Calculated results with some random noise added

According to approximate HSE06, a nearest-neighbor pair of an O vacancy and Ca in place of one Hf atom in monoclinic HfO2 (remark: at or just beyond a band edge in HSE06) has a ε(-2/-3) referenced to the valence band edge of 5.54 eV.